Estimates for ideal, clean interfaces

compound & theory & remark & work of separation [J/m²] \\
\hline
Ni$_2$B(101) deposited on MoSe$_2$(0001) & surrogate r2SCAN+rVV10 & this method failed a lab check: work of separation & 1.1 \\